ML estimates for possibly hypothetical materials (not first-principles results)

When amorphous 82.9SiO₂-13.5MgO-3.6Ta₂O₅ (mol%) is calculated with an ML model of a learned potential, the density is 2.64 g/cm³.
We ran ML-r²SCAN+rVV10 on amorphous Ge₃₇S₃₂Te₃₁ (remark: a learned potential made the glass) and found that its density is 4.29 g/cm³.
We ran ML-r²SCAN+U on Ni₂Mn₃W(IrO₄)₆ (P1, no. 1) and found that its shear modulus is 84 GPa.
We ran ML-r²SCAN+rVV10 on SrCuP4H8O8 (P-1) and found that its hole mass is 14.3 m_e.
We ran ML-r²SCAN+U on Y₂Mo₂O₇ (C2/m, no. 12) and found that its hole mass is 3.5 m_e.
We ran ML-r2SCAN on BaBeHF₃ (0 0 1) (Pnma, no. 62) and found that its surface energy is 0.43 J/m².
We ran ML-DD-RSH-CAM on antisite Cu on the Cd sublattice in CaCd₂Cu₆Si₃Se₄S₈ (Pc, no. 7) (remark: further charges may be stable) and found that its transition level above valence band (0/-1) is 0.95 eV.
We ran ML-r2SCAN on V₂RuB₂ (2 0 1) (P4/mbm, no. 127) and found that its surface energy is 3.04 J/m².
We ran ML-HSE06 on PdZr₆Nb₄ (Cc, no. 9) and found that its estimated band gap is 0.00 eV.
We ran an ML model of the study of a defect (r²SCAN+rVV10, against HSE06's band edges) on a vanadium-on-Si substitution in SiTeS (P2₁/c, no. 14) (remark: further charges may be stable) and found that its defect's formation energy in mid-gap, under the growth that favours it is 1.19 eV.
When Mg2Nb3Ge (P63/mmc) is calculated with ML-PBEsol, the formation energy is -0.08 eV per atom.
When Sc₃MoN₄ (2 0 1) (C2/m, no. 12) is calculated with ML-r2SCAN, the surface energy is 1.72 J/m².